Properties predicted by machine learning for real and hypothetical materials (not simulated directly):

a-Sn0.52Ge0.34Ga0.14O1.93 by ML-r²SCAN+rVV10 (remark: a learned potential made the glass) → density 5.66 g/cm³